{"compound": "CaScAu2(101) surface", "space_group": "P4mm", "method": "ML-r2SCAN", "E_surf [J/m^2]": 0.98}
{"compound": "cobalt diselenide(110) surface", "space_group": "Pbcn", "method": "ML-r2SCAN+rVV10", "E_surf [J/m^2]": 0.85}
{"compound": "Hf4GeC3", "space_group": "P63/mmc", "system": "(10-12) surface", "method": "ML-r2SCAN", "E_surf [J/m^2]": 2.37}
{"compound": "Li2AlCoO4(101) surface", "space_group": "I-4", "method": "ML-r2SCAN", "E_surf [J/m^2]": 1.31}
{"compound": "SrPtAl4Si2(001) surface", "space_group": "P4/mmm", "method": "ML-r2SCAN", "E_surf [J/m^2]": 0.91}
{"compound": "HfPd2Au(001) surface", "space_group": "P4/mmm", "method": "ML-r2SCAN", "E_surf [J/m^2]": 1.61}
{"compound": "K3Zr2Pa3TiO15(21-30) surface", "space_group": "P3m1", "method": "ML-r2SCAN", "E_surf [J/m^2]": 1.04}
{"compound": "FeRuSn(001) surface", "space_group": "Pnma", "method": "ML-r2SCAN", "E_surf [J/m^2]": 1.26}
{"compound": "Tl2CdSnTe4(110) surface", "space_group": "I-42m", "method": "ML-r2SCAN+rVV10", "E_surf [J/m^2]": 0.30}
{"compound": "YMg4Au2", "space_group": "P42/mnm", "system": "(111) surface", "method": "ML-PBEsol", "E_surf [J/m^2]": 1.05}
{"compound": "Mg2BN2Cl(310) surface", "space_group": "C2/c", "method": "ML-r2SCAN", "E_surf [J/m^2]": 0.78}
{"compound": "Na2SrGeI3Br3(102) surface", "space_group": "P21/m", "method": "ML-r2SCAN+rVV10", "E_surf [J/m^2]": 0.23}
{"compound": "Hf4CuN2(114) surface", "space_group": "Cmcm", "method": "ML-r2SCAN", "E_surf [J/m^2]": 2.16}
{"compound": "Hg2Mg2O7(331) surface", "space_group": "Fd-3m", "method": "ML-r2SCAN+rVV10", "E_surf [J/m^2]": 0.87}
{"compound": "Cu3GeTe4(110) surface", "space_group": "I-42m", "method": "ML-r2SCAN+rVV10", "E_surf [J/m^2]": 0.56}
{"compound": "LaScGaSn2(011) surface", "space_group": "P21/m", "method": "ML-r2SCAN", "E_surf [J/m^2]": 0.83}